Surrogate-model predictions

| Formula | Method | Remark | Ideal work of separation (W_sep) [J/m2] |
|---|---|---|---|
| TiB(210)/LuNiSb(100) | ML-r²SCAN+rVV10 | this method failed a lab check: work of separation | 2.75 |
| WC(10-10)/MnPt(101) | ML-r²SCAN+rVV10 | - | 3.49 |
| PbF2(110)/SrP(10-10) | ML-r²SCAN+rVV10 | - | 1.51 |
| HfB12(100)/TaB(010) | ML-r²SCAN+rVV10 | - | 5.21 |
| Mo3B2(110)/Nb3Sn(110) | ML-r²SCAN+rVV10 | - | 6.1 |
| Ti5Si4(001)/CaSe(100) | ML-r²SCAN+rVV10 | this method failed a lab check: work of separation | 0.99 |
| PrMg2(110)/AgAlTe2(110) | ML-r²SCAN+rVV10 | this method failed a lab check: work of separation | 1.69 |
| TiRe(110)/Sc2Se3(001) | ML-r²SCAN+rVV10 | this method failed a lab check: work of separation | 2.03 |
| Cmcm YGe3(010) on Pm-3m ErMg(110) | ML-r²SCAN+rVV10 | - | 2.9 |
| Pnma HfSi(001) on I41md TaAs(103) | ML-r²SCAN+rVV10 | - | 2.1 |
| Imma BaAg2(011) on Cmcm ZrTe5(010) | ML-r²SCAN+rVV10 | - | 1 |
| AuZn(100)/IrGe4(10-11) | ML-r²SCAN+rVV10 | - | 2.08 |
| TlSbTe2(0001)/rhombohedral InSe(0001) | ML-r²SCAN+rVV10 | - | 0.17 |
| Pm-3m Sc3InN(110) on Pnnm PtO2(110) | ML-r²SCAN+rVV10 | this method failed a lab check: work of separation | 4.79 |
| I4/mcm SrS2(100) on P21/c Ca3WO6(10-1) | ML-r²SCAN+rVV10 | - | 1.16 |
| CuAu(110)/Pb(100) | ML-r²SCAN+rVV10 | - | 1.7 |